Estimated by a model fitted to DFT

compound & symmetry & case & functional & result \\
\hline
wurtzite AlN & P63mc & one Si atom in place of a host Al atom next to one Fe atom in place of a host Al atom & ML-predicted HSE06 & binding energy (positive if they attract) (Fe_Al(-1) + Si_Al(+1) → Fe_Al–Si_Al(0)) 0.7 eV \\
2H-WS2 & P63/mmc & substitutional N on the S site next to interstitial Na & surrogate HSE06 & binding energy evaluated at the conduction band's bottom 0.77 eV \\
SiGe, ordered as zinc blende (the real alloy is random) & - & single Cu interstitial and Mg substituting for Si side by side & ML-HSE06 & binding energy (Fermi level at the conduction band's bottom) 0.81 eV \\
bixbyite In2O3 & Ia-3 & As_In-B_In pair & ML-HSE06 & pair binding energy (As_In(0) + B_In(0) → As_In–B_In(0)) 0.54 eV \\
diamond & - & Al-on-C substitution directly beside the Pt_C substitutional defect & ML-predicted HSE06 & binding energy (positive if they attract) (Fermi level at mid-gap) 1.09 eV \\
monoclinic HfO2 & P21/c & F_O substitutional defect and interstitial Na on neighbouring sites & estimated HSE06 & complex binding energy for total charge +2 -0.17 eV \\
α-quartz SiO2 & - & substitutional B on the Si site in the first coordination shell of one As atom in place of a host Si atom & estimated HSE06 & binding energy of the pair in charge state 0 1.44 eV \\
silicon & - & Ag_Si-Ag_Si pair & surrogate HSE06 & fixed-charge binding energy for Ag_Si(-1) + Ag_Si(0) → Ag_Si–Ag_Si(-1) 1.82 eV \\
β-Si3N4 & P63/m & single Y atom replacing Si as a nearest neighbour of an extra Mn atom between lattice sites & surrogate HSE06 & binding energy for all-neutral constituents 3.36 eV \\
bixbyite Sc2O3 & - & Mg_Sc-Sn_Sc pair & estimated HSE06 & binding energy (positive if they attract) (Mg_Sc(0) + Sn_Sc(+1) → Mg_Sc–Sn_Sc(+1)) 0.1 eV \\
h-BN & P63/mmc & Ga on B's site next to a vacancy of N & ML-estimated HSE06 & binding energy for Ga_B(0) + v_N(+1) → Ga_B–v_N(+1) 2.71 eV \\
rutile SnO2 & - & substitutional Nb on the Sn site next to the Si_Sn substitutional defect & estimated HSE06 & binding energy of the neutral pair 0.23 eV \\